{"formula": "lithium phosphate", "sg": "P-43n", "xc": "ML-r²SCAN, of the electrons alone, at long wavelengths", "birefringence": 0.00}